Sr2ZrO4 (strontium zirconium oxide) (space group #139) by ML-DFT (r2SCAN) (remark: without LO-TO splitting) → ω_max(Γ) 640 1/cm
intermetallic Na5Hg2 (space group #72) by ML-DFT (r2SCAN) → shear modulus 5.7 GPa
Ta (110)–W-terminated WC (0001) (tungsten carbide type) interface by ML-r2SCAN+rVV10 (remark: this method failed a lab check) → W_sep 5.60 J/m²
Tc (technetium) (space group #194), (10-10)-oriented surface by ML-DFT (r2SCAN) → r²SCAN adsorption energy of O -1.41 eV
Sc4NbGe3 (space group I4/mcm), (411) surface by ML-DFT (r2SCAN) → vacuum work function 3.58 eV
La2Pd6SnB (lanthanum palladium tin boride) (space group #160) by ML-DFT (r2SCAN) → shear modulus 29.1 GPa
VMnAs (vanadium manganese arsenide) (space group #129), (0 0 1)-oriented surface by ML-r2SCAN+rVV10 → vacuum work function 3.58 eV
NbS4 (niobium sulfide) (space group #15), sulfur-site copper (Cu_{S}) by ML-hybrid DFT (HSE06) (remark: further charges may be stable) → acceptor ionization energy (0/−) 0.79 eV
Cu2ZnSiSe2S2 (space group #5), diffusion of interstitial copper, ion charge: 1, path: the easiest by ML-HSE06 on a learned potential's paths → activation energy for migration 0.20 eV
NaAgS (space group Cmcm) by ML-r2SCAN+rVV10 → predicted VBM–CBM gap 2.03 eV
ScRh(BO3)2 (space group #148), (02-21)-oriented surface, from the bulk band edges by ML-DFT (r2SCAN) → E_vac − E_VBM 6.49 eV
NiAgSi (nickel silver silicide) (space group #193), (10-10)-oriented surface by an ML model of the study of adsorption in HSE06 (starting from r2SCAN's structures) → HSE06 adsorption energy of H -0.30 eV